Estimated by a model fitted to DFT

- gallium mononitride, Te-Cl pair (Te$_\text{N}$–Cl$_\text{N}$): ML-predicted HSE06 pairing energy (Cl$_\text{N}^{0}$ + Te$_\text{N}^{+}$ ⇌ (Cl$_\text{N}$–Te$_\text{N}$)$^{+}$, energy released on pairing) 0.17 eV
- zircon (ZrSiO$_4$), Nb-C pair (Nb$_\text{Si}$–C$_\text{O}$): ML-HSE06 pairing energy (C$_\text{O}^{-}$ + Nb$_\text{Si}^{+}$ ⇌ (C$_\text{O}$–Nb$_\text{Si}$)$^{0}$, energy released on pairing) 1.26 eV
- gallium monoarsenide, N-Al pair (N$_\text{As}$–Al$_\text{Ga}$): surrogate HSE06 pairing energy (Al$_\text{Ga}^{0}$ + N$_\text{As}^{0}$ ⇌ (Al$_\text{Ga}$–N$_\text{As}$)$^{0}$, energy released on pairing) 0.27 eV
- α-tin(II) oxide, P-In pair (P$_\text{O}$–In$_\text{Sn}$): ML-HSE06 pairing energy (In$_\text{Sn}^{-}$ + P$_\text{O}^{-}$ ⇌ (In$_\text{Sn}$–P$_\text{O}$)$^{2-}$, energy released on pairing) -0.3 eV
- beta-Si3N4 (P63/m), C on N's site next to Fe on Si's site: ML-HSE06 pairing energy (neutral pair from neutral constituents, energy released on pairing) 1.22 eV
- zinc-blende GaP (F-43m), F on P's site next to interstitial K: ML-predicted HSE06 pairing energy (F$_\text{P}^{2-}$ + K$_\text{i}^{+}$ ⇌ (F$_\text{P}$–K$_\text{i}$)$^{-}$, energy released on pairing) 1.58 eV
- rhombohedral LaAlO3 (R-3c), In on Al's site next to K on Al's site: ML-estimated HSE06 pairing energy (Fermi level in the middle of the gap, energy released on pairing) -0.02 eV
- beta-gallia (C2/m), Y-Na pair (Y$_\text{Ga}$–Na$_\text{Ga}$): estimated HSE06 pairing energy (Na$_\text{Ga}^{0}$ + Y$_\text{Ga}^{0}$ ⇌ (Na$_\text{Ga}$–Y$_\text{Ga}$)$^{0}$, energy released on pairing) 0.3 eV
- elemental silicon, Ni-Be pair (Ni$_\text{i}$–Be$_\text{Si}$): ML-estimated HSE06 pairing energy (Be$_\text{Si}^{2-}$ + Ni$_\text{i}^{0}$ + 2 h⁺ ⇌ (Be$_\text{Si}$–Ni$_\text{i}$)$^{0}$, energy released on pairing) 1.15 eV
- cubic boron nitride, La-Al pair (La$_\text{B}$–Al$_\text{B}$): estimated HSE06 pairing energy (Fermi level at the valence band maximum, energy released on pairing) 0.34 eV
- wurtzite beryllium monoxide (P6$_3$mc), Li-C pair (Li$_\text{Be}$–C$_\text{O}$): estimated HSE06 pairing energy (C$_\text{O}^{+}$ + Li$_\text{Be}^{-}$ ⇌ (C$_\text{O}$–Li$_\text{Be}$)$^{0}$, energy released on pairing) 1.32 eV
- 2H-molybdenum(IV) sulfide, Ga-Ga pair (Ga$_\text{Mo}$–Ga$_\text{Mo}$): ML-HSE06 pairing energy (Ga$_\text{Mo}^{2-}$ + Ga$_\text{Mo}^{2-}$ ⇌ (Ga$_\text{Mo}$–Ga$_\text{Mo}$)$^{4-}$, energy released on pairing) -1.09 eV